Crystal  Space group  Method  Bulk resistivity at room temperature [uOhm cm]
Sc5TeSe2S2  P4/n, #85  ML-PBEsol with spin–orbit coupling  70